Estimates from a network trained on simulations for known or invented materials (not simulated directly).

| crystal | space group | case | functional | remark | result |
|---|---|---|---|---|---|
| monoclinic platinum tantalum selenide PtTa2Se4 | C2/m | - | ML-r2SCAN+rVV10 | - | bulk modulus B_0 93 GPa |
| V12O29 | C2/m | - | ML-r2SCAN+U | without LO-TO splitting | highest Γ-point phonon frequency 1102 cm-1 |
| interface of InAs0.5P0.5 with AlSb on InP(110) | - | - | ML-HSE06+SOC | this method failed a lab check | electron barrier from InAs0.5P0.5 into AlSb 0.63 eV |
| monoclinic calcium scandium gallium sulfide CaScGa3S7 | P2_1 | V_S center, in the growth that favours it most | ML-r2SCAN with HSE06 band edges | further charges may be stable | defect formation enthalpy with the Fermi energy at midgap 1.43 eV |
| Co3B4S8 | P-42m | B and Co on each other's sites, charge: 0 | ML-r2SCAN meta-GGA | - | energy cost of swapping two nearby atoms 2.34 eV |
| rhombohedral Be6BO6N | R3m | - | ML-r2SCAN meta-GGA | without LO-TO splitting | highest Γ-point phonon frequency 1109 cm-1 |
| Cs4CaMo5O18 | P3m1 | - | ML-r2SCAN+U | - | heat of formation -2.29 eV/atom |
| cubic Hf-Co-Ni-Ga compound HfCoNiGa | F-43m | - | ML-r2SCAN meta-GGA | - | heat of formation -0.50 eV/atom |
| amorphous S0.45Ge0.3Se0.25 | - | - | ML-r2SCAN meta-GGA | a learned potential made the glass | static dielectric constant ε_0 6.36 |
| orthorhombic indium thallium antimonide InTl3Sb | Imm2 | - | ML-r2SCAN+rVV10 | - | estimated E_gap 0.00 eV |
| Cu3Au(111) in contact with Ga-ended Ti2GaC(0001) | - | - | ML-r2SCAN+rVV10 | this method failed a lab check | separation work 2.87 J/m² |
| amorphous Nb0.4K0.23Ta0.2Ti0.17O1.96 | - | - | ML-r2SCAN with HSE06's shift | a learned potential made the glass; this method failed a lab check | estimated Tauc gap 4.26 eV |
| monoclinic AgAlTeS | Cc | - | ML-r2SCAN meta-GGA | - | ε_∞ (r2SCAN) 6.53 |
| ZrSiS contact to TiS3 monolayer | - | - | ML-r2SCAN+rVV10 with HSE06 band edges | this method failed a lab check | electron injection barrier 0.33 eV |
| tetragonal calcium arsenide Ca11As | P4/mmm | (001) surface | ML-RPBE | - | E_ads(H) from RPBE -0.61 eV |
| Ruddlesden–Popper Li2SrTa2O7 | I4/mmm | V_O^{0} center, O-rich | ML-r2SCAN meta-GGA | - | formation enthalpy 5.67 eV |
| monoclinic Ba5Ge2N6 | C2/m | (11-2) surface | ML-r2SCAN meta-GGA | - | surface energy 0.58 J/m² |
| monoclinic copper yttrium oxide Cu2YO3 | C2/m | (20-1) surface | ML-r2SCAN+rVV10 | - | work function Φ 4.96 eV |
| orthorhombic strontium chromium rhodium boride SrCrRh6B4 | Pmmm | - | ML-r2SCAN meta-GGA | - | heat of formation -0.48 eV/atom |
| amorphous Hf0.81Ca0.19Ox | - | - | ML-r2SCAN+rVV10 | a learned potential made the glass | Young modulus 132 GPa |
| monoclinic ordered ZnSnAs1.5P0.5 | Pc | (010) surface, from the bulk band edges | ML-HSE06 hybrid DFT | - | ionization energy 5.23 eV |
| monoclinic hafnium scandium oxide HfSc2O5 | P2_1/c | - | ML-G0W0 with spin-orbit coupling | - | estimated E_gap 6.17 eV |
| trigonal magnesium aluminum telluride MgAl2Te4 | P-3m1 | (0001) surface, from the bulk band edges | ML-HSE06 hybrid DFT | - | ionization energy 4.83 eV |
| Ti7ZnCuGe3O19 | C2/c | - | ML-r2SCAN+U+rVV10 | - | estimated E_gap 0.82 eV |